Compound  Space group  System  Functional  Remark  Result
NiTc2O8  C2/m  (001) surface, from the bulk band edges  ML-HSE06 hybrid DFT  -  IP 9.46 eV
amorphous W54Mo24Cr20Pb2 oxide  -  -  ML-r²SCAN with HSE06's shift  a learned potential made the glass; this method failed a lab check  predicted Tauc gap 3.90 eV